Surrogate-model predictions

CuSe2(010) (Pnnm) deposited on Bi3Se4(0001) (R-3m)
functional: estimated r2SCAN+rVV10
ideal work of separation: 0.3 J/m^2

HfSi2(111)–Pd(111) interface
functional: estimated r2SCAN+rVV10
remark: this method has passed no lab check, and failed one on pairs that react
ideal work of separation: 4.27 J/m^2

P4/mmm TiAlN2(001) [rock salt (100)] on P63/mmc Mo2GaC(10-12)
functional: estimated r2SCAN+rVV10
ideal work of separation: 3.09 J/m^2

Pnma IrSi(101) on Fm-3m BaS(100)
functional: estimated r2SCAN+rVV10
remark: this method failed a lab check: work of separation
ideal work of separation: 0.75 J/m^2

Fm-3m Fe3Al(111) on Pm-3m ScAl3(100)
functional: estimated r2SCAN+rVV10
ideal work of separation: 3.39 J/m^2

Ti(0001) (P63/mmc) deposited on MgGeN2(100) (Pna21)
functional: estimated r2SCAN+rVV10
remark: this method failed a lab check: work of separation
ideal work of separation: 3.25 J/m^2

Cmc21 Sr2Nb2O7(010) on P213 ZrOS(100)
functional: estimated r2SCAN+rVV10
ideal work of separation: 1.66 J/m^2

P63/mmc Ru(0001) on Pm-3m YAg(100)
functional: estimated r2SCAN+rVV10
ideal work of separation: 3.77 J/m^2

Hf2S(0001) (P63/mmc) deposited on CdS(110) (F-43m)
functional: estimated r2SCAN+rVV10
remark: this method failed a lab check: work of separation
ideal work of separation: 2.85 J/m^2

Ti6Ge5(010) (Ibam) deposited on YB4(001) (P4/mbm)
functional: estimated r2SCAN+rVV10
ideal work of separation: 3.28 J/m^2

VC(001)–Co(0001) interface
functional: estimated r2SCAN+rVV10
remark: this method has passed no lab check, and failed one on pairs that react
ideal work of separation: 3.45 J/m^2

HfRu(100) (Pm-3m) deposited on SnS2(0001) (P-3m1)
functional: estimated r2SCAN+rVV10
remark: this method failed a lab check: work of separation
ideal work of separation: 4.04 J/m^2